According to ML-r²SCAN, the (241̄) surface plane of RbHgAlSe₃ (C2/c, #15) has a specific surface energy of 0.24 J/m^2.

At the ML-r²SCAN+rVV10 with HSE06 band edges level, the Ag₂O₃(010)/CuGaS₂(101) heterointerface, coincidence cell 2 shows a valence band step from the substrate to the film of -0.80 eV.

According to ML-r²SCAN+rVV10, Si₀.₅₈Al₀.₂B₀.₁₄Mg₀.₀₈O₁.₇₅ glass (remark: a learned potential made the glass) has a density of 2.34 g/cm³.

At the ML-r²SCAN+rVV10 level, the (0001) surface plane of MnNHF₂ (P3̄m1, #164) shows an ionization potential (IP) of 4.96 eV.

According to ML-r²SCAN, MgIr₂Zn₅ (I4mm, #107) has a predicted band gap of 0.00 eV.

According to ML-r²SCAN+rVV10, Zn₀.₄₄In₀.₃Zr₀.₂₆O₁.₄₁ glass (remark: a learned potential made the glass) has a density of 5.96 g/cm³.

At the ML model of a learned potential level, Se₀.₃₇Sb₀.₂₇Ge₀.₂₄S₀.₁₂ glass shows a density of 4.76 g/cm³.

At the ML-r²SCAN level, a neutral N vacancy in BeAl2GeN4 (I-42m) (N-rich) shows a formation energy E_f of 4.96 eV.

At the ML-r²SCAN level, CaMgBi₄S₈ (R3m, #160) (remark: without LO-TO splitting) shows a highest-frequency Γ mode without LO–TO splitting of 325 1/cm.

According to ML-r²SCAN, C and P on each other's sites in Al2CP (P63/mmc) (charge: 0) has a close anti-site pair energy of 1.70 eV.

According to ML-r²SCAN, In4Bi3Sb2O12 (P42/mnm) has a predicted band gap of 0.00 eV.

According to ML-r²SCAN+rVV10, K₂BiOCl₅ (Amm2, #38) (remark: without LO-TO splitting) has a highest-frequency Γ mode without LO–TO splitting of 797 1/cm.